# Predictions of a model fitted to DFT for materials that may not exist

ML-r2SCAN+rVV10 run on a-Mg19Ge40Te41 (remark: a learned potential made the glass) finished: Young's modulus = 39.1 GPa